Estimates for ideal, clean interfaces

LaRu₂(100)/LaPb₃(100) was studied in ML-estimated r²SCAN+rVV10, where its ideal work of separation (W_sep) equals 1.98 J/m2.
Within ML-estimated r²SCAN+rVV10, Y₂C(0001)/HfS₂(0001) (remark: this method failed a lab check: work of separation) is found to have an ideal work of separation (W_sep) of 2.73 J/m2.
IrGe₄(0001)/TiO₂(101) [I4₁/amd] was studied in ML-estimated r²SCAN+rVV10 (remark: this method failed a lab check: work of separation), where its ideal work of separation (W_sep) equals 0.76 J/m2.
monoclinic MoO₂(010)/Fe₃Al(100) was studied in ML-estimated r²SCAN+rVV10, where its ideal work of separation (W_sep) equals 2.89 J/m2.
Within ML-estimated r²SCAN+rVV10, BaTe(100)/ZnO(10-10) is found to have an ideal work of separation (W_sep) of 1.38 J/m2.
TbMg(100)/BaI₂(100) was studied in ML-estimated r²SCAN+rVV10 (remark: this method failed a lab check: work of separation), where its ideal work of separation (W_sep) equals 1 J/m2.
Pb(100)/rhombohedral Al₂O₃(0001) was studied in ML-estimated r²SCAN+rVV10 (remark: this method failed a lab check: work of separation), where its ideal work of separation (W_sep) equals 0.83 J/m2.
BaCO₃(001)/BaPbO₃(110) was studied in ML-estimated r²SCAN+rVV10, where its ideal work of separation (W_sep) equals 0.83 J/m2.
Within ML-estimated r²SCAN+rVV10, CaCd₂P₂(10-11)/SiSe₂(010) is found to have an ideal work of separation (W_sep) of 0.3 J/m2.
Within ML-estimated r²SCAN+rVV10, Ti₂GaN(0001)/Bi₂GeTe₄(0001) (remark: this method failed a lab check: work of separation) is found to have an ideal work of separation (W_sep) of 2.14 J/m2.
Within ML-estimated r²SCAN+rVV10, the Al(111)/OsO₂(110) interface (remark: this method has passed no lab check, and failed one on pairs that react) is found to have a separation work of 2.81 J/m2.
HoMg(100)/CdP₂(100) was studied in ML-estimated r²SCAN+rVV10 (remark: this method failed a lab check: work of separation), where its ideal work of separation (W_sep) equals 2.41 J/m2.
Within ML-estimated r²SCAN+rVV10, MoSi₂(001)/Ge(100) (remark: this method failed a lab check: work of separation) is found to have an ideal work of separation (W_sep) of 1.88 J/m2.
ErMg(100)/GdTaO₄(001) was studied in ML-estimated r²SCAN+rVV10 (remark: this method failed a lab check: work of separation), where its ideal work of separation (W_sep) equals 2.36 J/m2.
CaIn₂P₂(0001)/La₂O₂Te(101) was studied in ML-estimated r²SCAN+rVV10, where its ideal work of separation (W_sep) equals 0.81 J/m2.
Within ML-estimated r²SCAN+rVV10, Ca(110)/Zr₅Te₄(100) is found to have an ideal work of separation (W_sep) of 1.13 J/m2.